Surrogate-model predictions

surrogate r2SCAN+rVV10 gives R-3m LaSb5O12(10-14) on Pm-3m CsBr(110) a work of separation of 0.46 J/m^2.